| Crystal | Space group | Case | Method | Remark | Result |
|---|---|---|---|---|---|
| Ga2Ge2O7 | C2/m | - | ML-HSE06 | - | high-frequency dielectric constant 3.38 |
| B8ReTaY2 | Pmc2_1 | - | ML-HSE06 | - | estimated energy gap 0.00 eV |
| LaCo5/AlN(0001) | - | - | ML-r²SCAN | - | interfacial energy per unit area (γ_int) 1.89 J m-2 |
| B7Cr3O21Rb3 | P6_3cm | 300 K | ML-r²SCAN | - | isotopically pure lattice thermal conductivity 1.01 W m⁻¹ K⁻¹ |
| a-Sr0.6Si0.36Al0.04O1.38 | - | - | an ML model of a learned potential | - | density (d) 3.82 g/cm3 |
| RbNa2Ag3P2 | P4322 | (110) surface, from the bulk band edges | ML-HSE06 | - | ionisation energy 3.06 eV |
| I4/mmm In(101) on F-43m ZnTe(111)B, fit 2 | - | - | ML-r2SCAN+rVV10 with HSE06 band edges | this method failed a lab check | Schottky barrier to the conduction band 1.30 eV |
| Ga(010) on N-terminated ε-Fe2N-structured Ta2N(0001) | - | - | ML-r2SCAN+rVV10 | this method failed a lab check | W_sep 1.51 J m-2 |
| Ga15Bi9Sb4O46 | Ia-3d | Bi migration by the interstitial mechanism, charge: 3, path: the easiest | ML-HSE06 on a learned potential's paths | - | activation energy for migration 1.26 eV |
| GaAs0.4375Sb0.5625/GaAs on GaAs(001) | - | - | ML-HSE06 + SOC | this method failed a lab check | hole barrier from GaAs0.4375Sb0.5625 into GaAs 0.73 eV |
| Ga0.625Al0.375As–InP heterointerface, coherently strained to (001)-oriented InP | - | - | ML-HSE06 + SOC | this method failed a lab check | hole barrier from Al0.375Ga0.625As into InP 0.42 eV |
| wurtz-stannite CdLi2S4Sn | - | - | ML-r2SCANh | without LO-TO splitting | highest Γ-point phonon frequency 404 1/cm |
| Al3Ga9InMnPdSc10 | P-43m | - | ML-r²SCAN | - | bulk modulus K 87 GPa |
| Al8Fe2Ge3Ir3 | P4/nmm | - | ML-r²SCAN | - | ΔH_f -0.47 eV/atom |
| As4Li3Rh7 | C2/m | - | ML-r²SCAN | - | intraband plasma energy at the r2SCAN level 2.97 eV |
| Hf3Ta2Si3 | P63/mcm | - | ML-HSE06 | - | estimated energy gap 0.00 eV |
| AlNb3 (311) surface | F-43m | - | ML-r²SCAN | - | WF 3.88 eV |
| a-Ta0.7Si0.3O2.35–InAlAs2 interface | - | - | ML-r2SCAN with hybrid band edges | a learned potential made the glass; this method failed a lab check | electron barrier from InAlAs2 into Ta0.7Si0.3O2.35 1.08 eV |
| InO3Ru | P-1 | - | ML-r2SCAN+U | - | m_h 3.4 m₀ |
| germanium(II) selenide | I4/m | - | ML-r2SCAN+rVV10 | - | bulk modulus K 20.7 GPa |
| HN5OSi4 | Cm | - | ML-r²SCAN | - | static dielectric constant ε_0 6.22 |
| AsBr12Ca4Cl5P6 | Cmmm | - | ML-r²SCAN | - | ΔH_f -1.31 eV/atom |
| KMo2O10Tl7 | Pm | F(O) | an ML model of the study of a defect (r2SCAN, against HSE06's band edges) | further charges may be stable | defect formation energy at mid-gap under the most favorable growth conditions 0.40 eV |
| 1L GaTe in contact with Pb(100) | - | - | ML-r2SCAN+rVV10 | - | ideal work of separation (unrelaxed) 0.28 J m-2 |